Surrogate-model predictions

| crystal | symmetry | system | theory | remark | result |
|---|---|---|---|---|---|
| wurtzite AlN | - | first-neighbour pair formed by one C atom in place of a host N atom and the Sn-on-Al substitution | surrogate HSE06 | shallow levels aren't counted | transition level above valence band (+4/+1) 0.05 eV |
| 4H-SiC | P63mc | Sc-on-Si substitution and the Na interstitial on neighbouring sites | surrogate HSE06 | - | pair binding energy for a Fermi level at mid-gap 0.8 eV |
| A-type La2O3 | - | N in place of one O atom beside C in place of one La atom | surrogate HSE06 | shallow levels aren't counted | +6/+5 level relative to the VBM 1.24 eV |
| InGaZnO4 | P2/m | B_In-Be_Ga complex, an ordered alloy | surrogate HSE06 | - | binding energy (positive if they attract) (B_In(+1) + Be_Ga(+1) → B_In–Be_Ga(+2)) 0.34 eV |